Task: estimate the ML-r2SCAN with HSE06's shift result for amorphous Si83Ta17 oxynitride with 17% N (remark: a learned potential made the glass; this method failed a lab check).
Answer: predicted optical band gap Eg from the Tauc plot 4.32 eV

Q: What does ML-r2SCAN+rVV10 give for a bilayer of NiGa2Te4 (remark: this method failed a lab check)?
A: The reversible work of separation per unit interface area is 0.284 J/m^2.

Q: What does ML-r2SCAN+rVV10 give for the N–O antisite pair in triclinic C9H9N3O5 (P-1, No. 2) (charge: 0)?
A: The ΔE for site exchange of a nearby atom pair is 2.11 eV.

Task: estimate the ML-r2SCAN+rVV10 with HSE06 band edges result for YVO4 (110) with a Pb (001) overlayer.
Answer: ΦBn 0.28 eV

Q: What does ML-r2SCAN give for the (110) surface of Sc4Ir7Ga6 (Im-3m)?
A: The surface energy per unit area is 1.82 J/m^2.

Task: estimate the ML-r2SCAN+rVV10 result for Mg2GeO4 (111) grown on MgAl2O4 (111) (remark: this method failed a lab check).
Answer: work of separation (WoS) 4.98 J/m^2

Q: What does ML-r2SCAN+rVV10 give for triclinic Ra5V4GaO12F7 (P1, No. 1)?
A: The compression modulus is 70 GPa.

Task: estimate the ML-r2SCAN result for a neutral Ge vacancy in Zr3Ta9Ge4 (Fm-3m) (Ge-rich).
Answer: formation energy E_f 3.47 eV